Estimated by a model fitted to DFT

Within surrogate HSE06, the Bi interstitial with charge -1 in Al2O3 (space group C2/m) (θ-phase) is found to have a long-range migration barrier of 0.7 eV.
Within ML-predicted HSE06, S on Si's site next to interstitial Fe in diamond cubic Si (space group Fd-3m) (remark: shallow levels aren't counted) is found to have a transition level above valence band (+2/+1) of 0.32 eV.